TiMnZnPAu (Pm, monoclinic); ML-r2SCAN; room-temperature resistivity: 79 uOhm cm
LuIn3 (Pm-3m, cubic); ML-r2SCAN; room-temperature resistivity: 12 uOhm cm